Estimates, from a fitted model

Table. ML-estimated C12 [GPa].
AlAsS4: 1.39
Dy2Te7Ti2 [Fd-3m, cubic]: 24.8
Ag0.99Au0.01 [Fm-3m, cubic]: 92
CsHoPd2S4: 28.5
Pd0.93Pt0.07: 172
Tb2Zr2O7: 106
MnO13S6: 17.3
Ti0.2Mn0.8: 37.8
Mg0.98Cu0.02O2H2: 42.4
MgMn: 35.1
Zn0.9Ni0.1O: 125
B2Mo5Sn [I4/mcm, tetragonal]: 151
Nb3Sn0.9108Sb0.0092: 123
CeSiTe4: 19.9
TmO: 59
F: 3.57
Sc2Se3: 27.4
Ta3Ni: 121
Ge3Yb: 37.1
Ar0.75Ge0.25: 4.93
Nb0.03Ta0.97: 161
Er4O14Pt3Ti: 138
GaZn: 39.1
Ho2Te7Ti2: 22.5